Estimated by a model fitted to DFT

W2C(010) [Pbcn] deposited on GeF2(101) [P212121] by surrogate r2SCAN+rVV10 (remark: this method failed a lab check: work of separation) => W_sep 2.24 J/m^2
ZrRh3(111) [Pm-3m] deposited on SrMg2N2(0001) [P-3m1] by surrogate r2SCAN+rVV10 (remark: this method failed a lab check: work of separation) => W_sep 1.86 J/m^2
ZrPtGe(101) [Pnma] deposited on Ti3AlN(100) [Pm-3m] by surrogate r2SCAN+rVV10 => W_sep 3.26 J/m^2
Os(0001) on Mo-ended SrMoO3(001) (cubic perovskite structure) by surrogate r2SCAN+rVV10 (remark: this method has passed no lab check, and failed one on pairs that react) => W_sep 2.93 J/m^2
TaB2(10-11) [P6/mmm] deposited on ScSi(010) [Cmcm] by surrogate r2SCAN+rVV10 => W_sep 2.21 J/m^2
Bi4Ge3O12(110) [I-43d] deposited on Lu2O3(110) [Ia-3] by surrogate r2SCAN+rVV10 => W_sep 2.06 J/m^2
TbN(100) [Fm-3m] deposited on CdBr2(0001) [P63mc] by surrogate r2SCAN+rVV10 => W_sep 0.42 J/m^2
Cmcm Ca3VN3(010) on R-3c InF3(0001) by surrogate r2SCAN+rVV10 => W_sep 2.01 J/m^2